Hg in W at 450 K; ML-DFT (r2SCAN); free energy of segregation to grain boundaries -1.8 eV
orthorhombic Br3 Mn1 Rb1 in Pnma, (001) face, from the bulk band edges; ML-r2SCAN+rVV10; ionization energy 6.5 eV
orthorhombic Cs1 Ge2 Si2 in Imma, (010) face; ML-DFT (r2SCAN); work function 1.7 eV
hexagonal B5 In1 Sc3 in P6̄m2, (112̄2) face; ML-DFT (r2SCAN); adsorption energy of H by r2SCAN -1.1 eV
orthorhombic Fe2 Ir1 in Cmcm; ML-DFT (PBEsol); phonon-limited resistivity at 300 K 14 μΩ cm
Ra9Ti2Nb6In2Sn3O33 in P-3m1; ML-r2SCAN+U; hole mass 1.6 m_e
rhombohedral As1 Li1 Sr1 in R3̄c; ML-DFT (r2SCAN) (remark: without LO-TO splitting); highest zone-center phonon frequency 367 cm-1
monoclinic Al1 Ba1 O6 Ti1 Y1 in Pc; ML-r2SCAN0; formation energy -3.5 eV/atom
triclinic As4 Ga4 Hg1 S1 in P1; ML-r2SCAN+rVV10; mean electron effective mass 0.06 m_e
hexagonal Au1 In1 S2 in P6₃/mmc; ML-hybrid DFT (HSE06); estimated band gap 1.7 eV
hexagonal N1 P1 Sr3 in P6₃/mmc; ML-r2SCAN+rVV10; hole mass 0.5 m_e
AlGaAs₂ (001) with a Sc₂Pt overlayer; ML-r2SCAN with HSE06 band edges (remark: this method failed a lab check); electron barrier 0.6 eV
P63mc InN(10-10) on P4/nmm NdSF(001); ML-r2SCAN+rVV10 (remark: this method failed a lab check); work of separation 1.1 J/m²
crystalline TaAlN₂ gate on a-HfO₂, with 2 interfacial O atoms per nm²; ML-DFT (r2SCAN) (remark: a learned potential made the glass; this method failed a lab check); effective work function 4.2 eV
Mg2PbSiP4 in I-4; ML-DFT (r2SCAN); electronic permittivity by r2SCAN 9
triclinic Ca3 La2 Ni8 Os1 Sb6 in P1; ML-r2SCAN+rVV10; shear modulus 40 GPa
Ba3ReO5Cl2 in Cmcm, (011) surface; ML-DFT (r2SCAN); adsorption energy of OH by r2SCAN -0.9 eV
In6S7 in P21/m, (001) surface; ML-DFT (r2SCAN); ionization energy 5.7 eV
monoclinic O13 Sr2 Ti6 in C2/m, V_Sr migration, ion charge: 2, path: the easiest; ML-HSE06 on a learned potential's paths; migration barrier 2.4 eV
ScMgNi2Ga2 in P3m1; ML-DFT (r2SCAN); shear modulus 49 GPa
AgMg(110) on LiCl(001) (rock salt structure); ML-r2SCAN+rVV10 (remark: this method failed a lab check); work of separation 0.3 J/m²
monoclinic Ag5 Se6 Te1 in C2/m; ML-hybrid DFT (HSE06); estimated band gap 0.0 eV
SrO-ended cubic perovskite-type SrTiO₃ (001) with a Sb (0001) overlayer; ML-r2SCAN+rVV10 with HSE06 band edges; electron barrier 2.3 eV
single-layer WSe₂ channel with an a-Tb₀.₉Ta₀.₁O₁.₃₇N₀.₁₅ dielectric; ML-r2SCAN with hybrid band edges (remark: a learned potential made the glass; this method failed a lab check; 4f levels left out); electron barrier 2.6 eV
amorphous As14Sb24Te62; ML-hybrid DFT (HSE06) (remark: a learned potential made the glass); estimated gap without tail states 1.2 eV
NaNbO₃/Ba₀.₅Ca₀.₅Sn₀.₇₅Ti₀.₂₅O₃ interface, pseudomorphic on K₀.₅Na₀.₅TaO₃(001); an ML model of a dielectric-dependent hybrid with spin–orbit coupling (remark: this method failed a lab check); hole barrier from the first layer into the second 0.5 eV
tetragonal Pd3 Y1 in P4₁2₁2, (001) face; ML-r2SCAN+rVV10; work function 4.3 eV
Ta2VW in Fm-3m; ML-DFT (r2SCAN); estimated band gap 0.0 eV
β-(In₀.₁₂₅Ga₀.₈₇₅)₂O₃/β-AlGaO₃ interface, pseudomorphic on β-Y₂O₃(001); an ML model of a dielectric-dependent hybrid with spin–orbit coupling (remark: this method failed a lab check); hole barrier from the first layer into the second 0.1 eV
trigonal Ag₂F (101̄0) contact to cubic C (111); ML-r2SCAN+rVV10 with HSE06 band edges (remark: this method failed a lab check); electron barrier 3.7 eV
rhombohedral ordered Zr₀.₇₅Ti₀.₂₅C in R3̄m, (101̄1) face; an ML model of the study of adsorption in HSE06 (starting from r2SCAN's structures); adsorption energy of H by HSE06 -1.3 eV
amorphous Ti0.6Nb0.4O2.2 on 4H-SiC; ML-r2SCAN with hybrid band edges (remark: a learned potential made the glass; this method failed a lab check); electron barrier -0.3 eV